Estimates from a network trained on simulations for possibly hypothetical materials (not calculations):

formula & symmetry & case & method & remark & result \\
\hline
La$_{4}$CoCuSi$_{3}$ & P2$_{1}$/m & - & ML-r2SCAN meta-GGA & - & predicted band gap 0.00 eV \\
K$_{2}$HgSiTe$_{4}$ & C2/c & (22-1) surface plane & ML-r²SCAN+rVV10 & - & ionization potential (IP) 4.59 eV \\
FeCo$_{6}$Cu$_{2}$Bi$_{2}$Sb & Amm2 & Va$_\text{Co}$[0] defect, Co-rich & ML-r2SCAN meta-GGA & - & defect formation energy 0.03 eV \\
AlVO$_{4}$ & Fddd & - & ML-r²SCAN+rVV10 & - & E$_{form}$ -2.87 eV/atom \\
SrTi4(AsO4)6 & Cm & Al on Ti's site & ML-HSE06 hybrid DFT & further charges may be stable & (+/0) CTL above the VBM 0.72 eV \\
Na$_{2}$CS$_{3}$ & C2/c & (021) surface plane & ML-r²SCAN+rVV10 & - & surface energy 0.28 J/m² \\
RuC$_{4}$O$_{4}$ & Ibam & - & ML-r²SCAN and r²SCAN+rVV10 & - & ε(0) 5.84 \\
TlNiVBr6 & C2 & - & ML-r2SCAN meta-GGA & - & incompressibility 15.5 GPa \\
Pt$_{3}$Sn(111) deposited on Y$_{2}$SiO$_{5}$(001) & - & - & ML-r²SCAN+rVV10 with HSE06 band edges & - & electron Schottky barrier 3.88 eV \\
amorphous SiO2/HfO2 with an oxide layer of 75% Ti and 25% Sn & - & - & ML-r2SCAN meta-GGA & a learned potential made the glass; this method failed a lab check; the HfO2 is largely crystalline & threshold voltage shift -0.130 V \\
SrGa$_{2}$ & I4$_{1}$/amd & Va$_\text{Ga}$[0] defect, Ga-rich & ML-r2SCAN meta-GGA & - & defect formation energy 1.58 eV \\
crystalline Ru$_{3}$Lu gate on a-Al$_{2}$O$_{3}$ & - & - & ML-r2SCAN meta-GGA & a learned potential made the glass; this method failed a lab check & effective work function (EWF) 4.09 eV \\